Surrogate-model predictions

Formula  Symmetry  System  Method  Remark  Result
diamond (C)  -  Si_C-Sc_C complex  ML-hybrid DFT (HSE06)  shallow levels aren't counted  acceptor ionization energy (0/1-) 3.43 eV
diamond cubic Si  Fd-3m  Fe_i-Co_i complex  ML-estimated hybrid DFT (HSE06)  shallow levels aren't counted  (1+/0) charge transition level above the VBM 1.02 eV
m-ZrO2  -  P_O-Fe_Zr complex  surrogate hybrid DFT (HSE06)  shallow levels aren't counted  (2+/1+) charge transition level below the CBM 2.52 eV
cubic ZnSe  -  V_Zn-Al_Zn complex  ML-estimated hybrid DFT (HSE06)  -  complex binding energy (positive means attraction) for (Al_Zn–V_Zn)[1+] formed from Al_Zn[1+] + V_Zn[0] 0.3 eV
HfO2  Pca21  V_O-Fe_Hf complex  ML-hybrid DFT (HSE06)  -  complex binding energy (positive means attraction) for (Fe_Hf–V_O)[2-] formed from Fe_Hf[2-] + V_O[0] 0.54 eV
zinc-blende ZnTe  -  gallium interstitial migration, q=-1  estimated DFT (r2SCAN)  -  migration barrier 0.93 eV
zinc-blende SiGe  -  Li_i-C_i complex, chemically ordered alloy  surrogate hybrid DFT (HSE06)  shallow levels aren't counted  donor ionization energy (1+/0) 0.6 eV
ZrHfO4  Pc  Si_Zr-Na_Hf complex, chemically ordered alloy  ML-estimated hybrid DFT (HSE06)  shallow levels aren't counted  (0/1-) charge transition level below the CBM 4.45 eV
bixbyite In2O3  -  vacancy-mediated silicon diffusion on the oxygen sublattice, q=0  ML-estimated DFT (r2SCAN)  -  migration barrier 2.53 eV
α-quartz SiO2  P3221  Cd on Si's site next to Ge on Si's site  ML-estimated hybrid DFT (HSE06)  -  complex binding energy (positive means attraction) for neutral pair from neutral constituents 0.27 eV
wurtzite GaN  P63mc  Zr_Ga-Li_Ga complex  estimated hybrid DFT (HSE06)  -  complex binding energy (positive means attraction) for (Li_Ga–Zr_Ga)[1-] formed from Li_Ga[2-] + Zr_Ga[1+] 1.19 eV
rhombohedral perovskite AlLaO3  -  Zr_Al-Ga_La complex  surrogate hybrid DFT (HSE06)  -  complex binding energy (positive means attraction) for (Ga_La–Zr_Al)[2+] formed from Ga_La[1+] + Zr_Al[1+] 0.21 eV
2H-WSe2  P63/mmc  O_i-Nb_W complex  estimated hybrid DFT (HSE06)  -  complex binding energy (positive means attraction) for Fermi energy at the conduction band edge -0.26 eV
tetragonal TiSrO3  -  tungsten interstitial migration, q=+3  ML-predicted DFT (r2SCAN)  -  migration barrier 2.3 eV
cuprite Cu2O  -  platinum interstitial migration, q=0  ML-predicted DFT (r2SCAN)  -  migration barrier 0.77 eV
wurtzite AlN  -  Li_i-Br_N complex  estimated hybrid DFT (HSE06)  -  complex binding energy (positive means attraction) for Fermi energy at mid-gap -0.92 eV